Rough figures, taken from calculations and perturbed at random

| Formula | Space group | System | Theory | Result |
|---|---|---|---|---|
| HfO₂ | P2₁/c | Nb–vacancy pair moving on the Hf sublattice, monoclinic, charge state -3 | approximate r2SCAN | barrier to migration in the [0 0 1] direction 2.9 eV |
| beta-Ga2O3 | C2/m | Be on Ga's site next to Zn on Ga's site | approximate HSE06 | (-/2-) CTL above the VBM 2.15 eV |